According to ML-r2SCAN, Ge₆TaTi (space group P2₁/c, no. 14) has a D_calc of 7.9 g/cm3.
At the ML-r2SCAN level, ScAlGaO4 (space group P4/nnc) shows a D_calc of 4.3 g/cm3.
According to ML-r2SCAN, CrGeY (space group P4/nbm, no. 125) has a D_calc of 5.8 g/cm3.
According to ML-r2SCAN, Li3PtAl (space group R3m) has a D_calc of 5.5 g/cm3.
At the ML-r2SCAN level, InSc (space group Pnma, no. 62) shows a D_calc of 5.7 g/cm3.
At the ML-r2SCAN level, MnO₂Sr (space group Pna2₁, no. 33) shows a D_calc of 4.5 g/cm3.
At the ML-r2SCAN level, Co₆Cr₃Ge₂O₃₀Sn₄ (space group Pbcn, no. 60) shows a D_calc of 5.7 g/cm3.
At the ML-r²SCAN+rVV10 level, Ir₃Nb₈ (space group R3̄, no. 148) shows a D_calc of 12 g/cm3.